Tl₂C₂O₄ (thallium(I) oxalate) (No. 14) was studied in ML-r2SCAN+rVV10, where its cohesive energy of the solid equals 5.14 eV per atom.